Estimated by a model fitted to DFT

According to estimated r²SCAN+rVV10, the Co2B(101) [I4/mcm]/TaC(100) [Fm-3m] interface has an interface separation energy of 3.49 J/m^2. At the estimated r²SCAN+rVV10 level, the Zn3Mo2O9(001) [P2_1/m]/CaMg2As2(0001) [P-3m1] interface shows an interface separation energy of 1.13 J/m^2.